At the ML-r²SCAN+D3 level, a-As22Ga21Ge12Se5Te40 (remark: a learned potential made the glass) shows a formation energy of -0.12 eV/atom.

According to ML-r²SCAN+D3, amorphous As24Ge8Se68 (remark: a learned potential made the glass) has a formation energy of -0.05 eV/atom.

According to ML-DFT (r2SCAN), amorphous Al53Sc31Sb16 oxide (remark: a learned potential made the glass) has a formation energy of -3.03 eV/atom.

According to ML-r²SCAN+D3, a-As26Ga22S52 (remark: a learned potential made the glass) has a formation energy of -0.36 eV/atom.

According to ML-DFT (r2SCAN), a-Si0.54Al0.34Y0.12OxNy (N/(N+O) = 0.12) (remark: a learned potential made the glass) has a formation energy of -2.83 eV/atom.

According to ML-r²SCAN+D3, a-Ge29Se45Te26 (remark: a learned potential made the glass) has a formation energy of -0.09 eV/atom.

At the ML-DFT (r2SCAN) level, a-Si0.63Ti0.37OxNy (N/(N+O) = 0.23) (remark: a learned potential made the glass) shows a formation energy of -2.45 eV/atom.

At the ML-DFT (r2SCAN) level, a-Si0.85Ta0.15OxNy (N/(N+O) = 0.38) (remark: a learned potential made the glass) shows a formation energy of -2.09 eV/atom.

According to ML-DFT (r2SCAN), amorphous Al66La28Sc6 oxide (remark: a learned potential made the glass) has a formation energy of -3.34 eV/atom.

According to ML-DFT (r2SCAN), amorphous Al65Mg19Si11Ti5 oxide (remark: a learned potential made the glass) has a formation energy of -3.07 eV/atom.

According to ML-DFT (r2SCAN), a-Si0.72Y0.2Al0.08OxNy (N/(N+O) = 0.08) (remark: a learned potential made the glass) has a formation energy of -2.92 eV/atom.

According to ML-DFT (r2SCAN), a-Si0.69Al0.18Ta0.07La0.06O1.915 (remark: a learned potential made the glass) has a formation energy of -2.99 eV/atom.

At the ML-DFT (r2SCAN) level, amorphous As oxynitride with 23% N (remark: a learned potential made the glass) shows a formation energy of -1.42 eV/atom.

According to ML-r²SCAN+D3, a-As47S21Se19Si13 (remark: a learned potential made the glass) has a formation energy of -0.15 eV/atom.

According to ML-DFT (r2SCAN), amorphous Ti53Sc27Si20 oxide (remark: a learned potential made the glass) has a formation energy of -3.08 eV/atom.

At the ML-DFT (r2SCAN) level, a-Sc0.43Si0.42Ta0.15O1.86 (remark: a learned potential made the glass) shows a formation energy of -3.21 eV/atom.

At the ML-DFT (r2SCAN) level, a-Si0.9Y0.1OxNy (N/(N+O) = 0.09) (remark: a learned potential made the glass) shows a formation energy of -2.78 eV/atom.

At the ML-r²SCAN+D3 level, a-Ga12Ge12Se19Te57 (remark: a learned potential made the glass) shows a formation energy of -0.10 eV/atom.

At the ML-DFT (r2SCAN) level, amorphous Sb44La32Al24 oxynitride with 38% N (remark: a learned potential made the glass) shows a formation energy of -1.99 eV/atom.

According to ML-DFT (r2SCAN), a-Al0.59Te0.41OxNy (N/(N+O) = 0.34) (remark: a learned potential made the glass) has a formation energy of -1.82 eV/atom.

According to ML-DFT (r2SCAN), a-Si0.45Sr0.3Y0.25O1.575 (remark: a learned potential made the glass) has a formation energy of -3.31 eV/atom.

At the ML-DFT (r2SCAN) level, a-Ta0.44Si0.4Al0.16OxNy (N/(N+O) = 0.07) (remark: a learned potential made the glass) shows a formation energy of -2.79 eV/atom.

At the ML-r²SCAN+D3 level, amorphous Ge16Ga84 (remark: a learned potential made the glass) shows a formation energy of -0.52 eV/atom.

According to ML-r²SCAN+D3, a-Ge21Sb13Te66 (remark: a learned potential made the glass) has a formation energy of 0.04 eV/atom.

At the ML-DFT (r2SCAN) level, a-Al0.6Ti0.4OxNy (N/(N+O) = 0.05) (remark: a learned potential made the glass) shows a formation energy of -2.94 eV/atom.

At the ML-DFT (r2SCAN) level, a-Si0.84Al0.16OxNy (N/(N+O) = 0.07) (remark: a learned potential made the glass) shows a formation energy of -2.77 eV/atom.

According to ML-r²SCAN+D3, a-Ge28Sb16Se56 (remark: a learned potential made the glass) has a formation energy of -0.15 eV/atom.

According to ML-DFT (r2SCAN), amorphous Sb96Al4 oxide (remark: a learned potential made the glass) has a formation energy of -1.81 eV/atom.

At the ML-DFT (r2SCAN) level, a-Ta0.54Sc0.26Si0.2O2.14 (remark: a learned potential made the glass) shows a formation energy of -3.09 eV/atom.

At the ML-DFT (r2SCAN) level, amorphous Si82Mg15Ta3 oxynitride with 33% N (remark: a learned potential made the glass) shows a formation energy of -2.21 eV/atom.

According to ML-r²SCAN+D3, a-Ge11S81Sb3Te5 (remark: a learned potential made the glass) has a formation energy of -0.04 eV/atom.

According to ML-DFT (r2SCAN), a-La0.63Al0.31Si0.06O1.53 (remark: a learned potential made the glass) has a formation energy of -3.44 eV/atom.